compound & space group & system & functional & remark & result \\
\hline
Ti$_{0.58}$Si$_{0.22}$Ba$_{0.2}$O$_{x}$ glass & - & - & ML-DFT (r2SCAN) & a learned potential made the glass & zero-frequency dielectric constant 16.5 \\
LaTa4Ru & Cmmm & (010) surface & ML-DFT (r2SCAN) & - & work function φ 2.46 eV \\